Crystal  Symmetry  System  Functional  Remark  Result
MoO3(100)/NaF(100) stack  -  -  ML-r2SCAN+rVV10  this method failed a lab check  work of separation per unit area 0.21 J/m^2
Mg3B4N  R-3m  neutral nitrogen vacancy, N-rich growth conditions  ML-r2SCAN  -  E_form 3.83 eV